Machine-learning estimates, not calculations

ML-r2SCAN gives interstitial Cd diffusion in Cu2O (Pn-3m) (cuprite, charge +2) a migration enthalpy of 0.38 eV.

ML-HSE06 gives a single Ge atom replacing Sn next to Zn at a site normally held by Sn in rutile SnO2 (remark: shallow levels aren't counted) a ε(+2/+1) referenced to the valence band edge of 0.06 eV.

estimated DFT-HSE06 gives a substitutional Ag impurity neighboring an interstitial vanadium atom in diamond cubic Si (Fd-3m) a complex binding energy for EF = Ev + Eg/2 (isolated defects minus complex) of 1.63 eV.

ML-predicted HSE06 gives Ta on B's site next to interstitial H in bulk hexagonal BN a binding energy (positive if they attract) (Ta_B(0) + H_i(-1) → Ta_B–H_i(-1)) of 1.41 eV.

ML-HSE06 predicts that a complex of substitutional magnesium on the tungsten sublattice and a nickel atom occupying a tungsten site in bulk 2H-WS2 has a binding energy of the neutral pair of 0.85 eV.

ML-predicted HSE06 predicts that Mg on Hf's site next to interstitial Cu in HfZrO4 (Pc) (an ordered alloy) has a binding energy (positive if they attract) (between neutral defects) of 6.78 eV.

surrogate HSE06 predicts that a missing La atom beside Mo at a La site in hexagonal La2O3 (P-3m1) (remark: shallow levels aren't counted) has an energy of the -1/-2 transition above the valence band top of 2.92 eV.

ML-predicted r2SCAN gives Co on interstitial sites carrying total charge +2 in GeO2 (P42/mnm) (rutile) a rate-limiting migration barrier of 0.42 eV.